Surrogate-model predictions

formula  functional  remark  work of separation [J m-2]
P4/mbm Mo3B2(201) on P-62m SrAs(10-10)  surrogate r2SCAN+rVV10  this method failed a lab check: work of separation  2.41
R-3 La4Ti3O12(10-14) on I41/a SrMoO4(001)  surrogate r2SCAN+rVV10  -  0.97
cubic HfC(100) on cubic PbSe(100)  surrogate r2SCAN+rVV10  this method failed a lab check: work of separation  0.73
I4/mcm CuAl2(211) on Pm-3m ScF3(110)  surrogate r2SCAN+rVV10  this method failed a lab check: work of separation  0.52